Surrogate-model predictions

{"formula": "bixbyite In2O3", "sg": "Ia-3", "case": "Y_In-Zr_In complex", "xc": "ML-HSE06", "binding energy (positive if they attract) (Y_In(0) + Zr_In(+1) → Y_In–Zr_In(+1)) [eV]": 0.07}